Rough figures, taken from calculations and perturbed at random

zinc-blende GaP (F-43m), O_P substitutional defect as a nearest neighbour of the V_P defect / approximate HSE06 (remark: the host may rearrange around O_P–v_P(+2); the host may rearrange around O_P–v_P(0); O_P–v_P can rearrange into a lower defect) / thermodynamic charge transition level (+2/0) from the valence band 0.71 eV
m-ZrO2, Si_Zr substitutional defect as a nearest neighbour of Hf occupying one Zr site / approximate HSE06 (remark: some electrons of Hf_Zr–Si_Zr(-2) may be the host's own) / thermodynamic -1/-2 level above the valence band 4.7 eV
alpha-Al2O3, C on O's site next to C on O's site / approximate HSE06 (remark: a level of C_O–C_O may be missing) / transition level for +1/0 relative to the VBM 4.28 eV
β-Ga2O3 (C2/m), one Ca atom in place of a host Ga atom in the first coordination shell of a single Be atom replacing Ga / approximate HSE06 / ε(-1/-2) above the valence band maximum 2.06 eV
monoclinic HfO2, complex of the La-on-Hf substitution and interstitial H at nearest-neighbour separation / approximate HSE06 / location of ε(+1/0) above the valence band edge 0.81 eV
diamond, nearest-neighbour configuration of the Be_C substitutional defect and the C vacancy / approximate HSE06 / 0/-1 level relative to the VBM 1.85 eV
InGaZnO4 (P2/m), N occupying one O site in the first coordination shell of Zn occupying one Ga site, an ordered alloy / approximate HSE06 (remark: the host may rearrange around N_O–Zn_Ga(+4); N_O–Zn_Ga(+4) may not be converged; N_O–Zn_Ga(+3) may not be converged) / E(+4/+3) − E_VBM 0.6 eV
molybdenite (MoS2) (P63/mmc), first-neighbour pair formed by F occupying one S site and O on the S sublattice / approximate HSE06 / transition level above valence band (0/-1) 1.67 eV
zinc-blende BAs, As substituting for B / approximate HSE06 / +1/0 level relative to the VBM 1.34 eV
wurtzite ZnO, H_i interstitial beside Sn on the Zn site / approximate HSE06 (remark: Sn_Zn–H_i(+3) is lower with its parts further apart) / energy of the +3/+1 transition above the valence band top 1.59 eV
bixbyite In2O3, N_O-V_O pair / approximate HSE06 (remark: the host may rearrange around N_O–v_O(+6); N_O–v_O(+6) may not be converged; the host may rearrange around N_O–v_O(+4)) / +6/+4 charge-state transition energy above the VBM 0.97 eV
α-GaN, nearest-neighbor pair of tin replacing a gallium atom and sulfur in place of one nitrogen atom / approximate HSE06 (remark: at or just beyond a band edge in HSE06) / transition level above valence band (+1/0) 3.87 eV
zinc-blende GaAs, Ga on As's site next to a vacancy of As / approximate HSE06 (remark: Ga_As–v_As can rearrange into a lower defect) / thermodynamic +2/+1 level above the valence band 0.06 eV
sphalerite ZnTe, P_Te-V_Te complex / approximate HSE06 (remark: the host may rearrange around P_Te–v_Te(-1); P_Te–v_Te can rearrange into a lower defect) / position of the +1/-1 level above the VBM 1.68 eV
hexagonal La2O3, F-on-O substitution adjacent to the N-on-O substitution / approximate HSE06 (remark: the host may rearrange around F_O–N_O(+5); F_O–N_O(+5) may not be converged; F_O–N_O(+3) has rearranged away from the named sites; the host may rearrange around F_O–N_O(+3)) / transition level above valence band (+5/+3) 1.84 eV
4H-SiC, sulfur at a carbon site beside substitutional nitrogen on the carbon sublattice / approximate HSE06 / (+3/+2) level measured from the valence band maximum 1.56 eV
Ge-I, vacancy of Ge next to a vacancy of Ge / approximate HSE06 / -2/-3 thermodynamic level (from VBM) 0.96 eV
c-Si, Sb_Si substitutional defect and an extra Si atom between lattice sites side by side / approximate HSE06 (remark: the host may rearrange around Sb_Si–Si_i(-1)) / location of ε(0/-1) above the valence band edge 0.89 eV
zircon, ZrSiO4, N-on-O substitution and a vacant O site on neighbouring sites / approximate HSE06 (remark: N_O–v_O(+1) has rearranged away from the named sites) / transition level above valence band (+1/-1) 4.22 eV
cubic Sc2O3 (Ia-3), Zr_Sc-H_i pair / approximate HSE06 / transition level above valence band (+2/0) 3.92 eV
MgO (Fm-3m), complex of B substituting for Mg and a missing O atom / approximate HSE06 (remark: B_Mg–v_O can rearrange into a lower defect) / transition level above valence band (0/-1) 5.72 eV
wurtzite AlN, V_N vacancy / approximate HSE06 / -1/-2 level relative to the VBM 5.38 eV